Cu2ScAlO4 [P63/mmc], (10-13) surface / ML-DFT-r2SCAN / VBM depth below vacuum 4.4 eV
Cs2RhCl2F4 [I4/mmm] / ML-DFT-r2SCAN / E_f -2.1 eV per atom